Estimates, from a fitted model

For each compound: ML-estimated E_g [eV]; ML-estimated volume per atom [Å³]; ML-estimated optical dielectric constant
OsInS: 0.75 18.54 13.0
TlCrTe2: 0.08 27.6 14.8
BaZnSiS4: 4.25 24.4 4.63
NbCd2Cl5Br4: 2.91 28.1 3.92
Zn2.17Cd0.83P2: 1.10 19.03 12.5
Cr2Ca3S6: 1.37 19.93 6.7
Tb2Sn0.3Si0.7S5: 2.36 21.2 6.5
SnAlCaH: 0.55 20.8 13.4